Surrogate-model predictions

Within estimated r2SCAN+rVV10, NaCl-type NdSb(100) covered by cubic ScAl<sub>3</sub>(100) is found to have a work of separation of 1.31 J/m².
cubic Li<sub>2</sub>AgSb(100) covered by orthorhombic AuSn<sub>4</sub>(010) was studied in estimated r2SCAN+rVV10 (remark: this method failed a lab check: work of separation), where its work of separation equals 1.07 J/m².
orthorhombic GeSe(100) covered by oP<sub>10</sub>-CrB<sub>4</sub>(001) was studied in estimated r2SCAN+rVV10 (remark: this method failed a lab check: work of separation), where its work of separation equals 1.47 J/m².
I4/mcm TiSb2(101) on P63/mmc Os(10-10) was studied in estimated r2SCAN+rVV10, where its work of separation equals 3.5 J/m².
P63/mmc La(0001) on Fm-3m Al(100) was studied in estimated r2SCAN+rVV10, where its work of separation equals 2.29 J/m².
cubic HfN(100) covered by hexagonal Tm(10-11) was studied in estimated r2SCAN+rVV10, where its work of separation equals 2.49 J/m².
Within estimated r2SCAN+rVV10, P6/mmm ThNi2(10-10) on Cmcm Sr2Ta2O7(010) (remark: this method failed a lab check: work of separation) is found to have a work of separation of 1.6 J/m².
cubic TiPtGe(110) covered by orthorhombic Sr<sub>3</sub>Sn<sub>2</sub>O<sub>7</sub>(100) was studied in estimated r2SCAN+rVV10, where its work of separation equals 1.28 J/m².
perovskite Ti<sub>3</sub>AlN(110) covered by trigonal Ag<sub>2</sub>F(01-11) was studied in estimated r2SCAN+rVV10, where its work of separation equals 3.83 J/m².
Within estimated r2SCAN+rVV10, cubic ZrB<sub>12</sub>(100) covered by CsCl-type YbIn(100) is found to have a work of separation of 2.94 J/m².
Within estimated r2SCAN+rVV10, monoclinic SrNb<sub>2</sub>O<sub>6</sub>(010) covered by cubic SrPd<sub>2</sub>(110) (remark: this method failed a lab check: work of separation) is found to have a work of separation of 1.2 J/m².
hexagonal Zn(0001) covered by cubic Mo<sub>3</sub>Ge(110) was studied in estimated r2SCAN+rVV10, where its work of separation equals 3.93 J/m².
Within estimated r2SCAN+rVV10, tetragonal AgLaOS(001) covered by tetragonal NbP(001) (remark: this method failed a lab check: work of separation) is found to have a work of separation of 2.71 J/m².
Within estimated r2SCAN+rVV10, cubic SrMg(100) covered by hexagonal NbAu<sub>2</sub>(10-11) is found to have a work of separation of 2.64 J/m².
Within estimated r2SCAN+rVV10, pyrochlore Ca<sub>2</sub>Ta<sub>2</sub>O<sub>7</sub>(110) covered by cubic LaNi<sub>2</sub>(110) (remark: this method failed a lab check: work of separation) is found to have a work of separation of 1.35 J/m².
tetragonal Sr<sub>3</sub>Ti<sub>2</sub>O<sub>7</sub>(001) covered by NaCl-type ThGe(100) was studied in estimated r2SCAN+rVV10 (remark: this method failed a lab check: work of separation), where its work of separation equals 1 J/m².
Within estimated r2SCAN+rVV10, the Co-terminated CoSi(111)/Ce(001) interface (remark: this method has passed no lab check, and failed one on pairs that react) is found to have a work of separation of 3.54 J/m².
Within estimated r2SCAN+rVV10, monoclinic HfSe<sub>3</sub>(001) covered by L12 VRh<sub>3</sub>(100) (remark: this method failed a lab check: work of separation) is found to have a work of separation of 1.99 J/m².
Within estimated r2SCAN+rVV10, hexagonal ScB<sub>2</sub>(0001) covered by orthorhombic Cu<sub>3</sub>Sn(001) is found to have a work of separation of 2.99 J/m².
Within estimated r2SCAN+rVV10, hexagonal CaIn<sub>2</sub>P<sub>2</sub>(10-10) covered by tetragonal AlGaAs<sub>2</sub>(100) [zincblende (110)] is found to have a work of separation of 0.97 J/m².
trigonal CaMg<sub>2</sub>N<sub>2</sub>(0001) covered by cubic RuAl(110) was studied in estimated r2SCAN+rVV10 (remark: this method failed a lab check: work of separation), where its work of separation equals 1.64 J/m².
cubic ZrO<sub>2</sub>(111) covered by hexagonal Cr<sub>2</sub>AlC(0001) was studied in estimated r2SCAN+rVV10 (remark: this method failed a lab check: work of separation), where its work of separation equals 1.95 J/m².
tetragonal TiH<sub>2</sub>(112) covered by hexagonal Hf<sub>5</sub>Si<sub>3</sub>(10-10) was studied in estimated r2SCAN+rVV10, where its work of separation equals 3.73 J/m².
Within estimated r2SCAN+rVV10, cubic TaC(100) covered by orthorhombic NiGe(001) is found to have a work of separation of 1.86 J/m².
Within estimated r2SCAN+rVV10, Cmcm YSi(111) on Pa-3 RuS2(100) (remark: this method failed a lab check: work of separation) is found to have a work of separation of 1.8 J/m².
rubidium hexachloroplatinate (110) (Fm-3m)/Ca3PN (110) (Pm-3m) was studied in estimated r2SCAN+rVV10, where its work of separation equals 1.4 J/m².
Cmcm Gd3NbO7(010) on P-3m1 Rb2PtC2(10-10) was studied in estimated r2SCAN+rVV10, where its work of separation equals 0.7 J/m².
R-3m Bi2Te3(0001) on Pm-3m SrTiO3(110) was studied in estimated r2SCAN+rVV10, where its work of separation equals 0.3 J/m².
Within estimated r2SCAN+rVV10, tetragonal VNi<sub>3</sub>(001) covered by cubic PdCu<sub>3</sub>(100) is found to have a work of separation of 5.02 J/m².
Within estimated r2SCAN+rVV10, monoclinic PbTi<sub>3</sub>O<sub>7</sub>(001) covered by trigonal SiTe<sub>2</sub>(10-10) (remark: this method failed a lab check: work of separation) is found to have a work of separation of 0.38 J/m².
Within estimated r2SCAN+rVV10, I4/mmm In(110) on Fm-3m ScN(100) (remark: this method failed a lab check: work of separation) is found to have a work of separation of 0.91 J/m².
cubic LaMg<sub>2</sub>(110) covered by cubic Ir(110) was studied in estimated r2SCAN+rVV10, where its work of separation equals 4.32 J/m².